Surrogate-model predictions for known or invented materials (not first-principles results):

ML-r2SCAN on a learned potential's paths run on CeMgGa3 [I-4m2], gallium vacancy (V(Ga)) diffusion, path: the easiest finished: migration barrier = 0.42 eV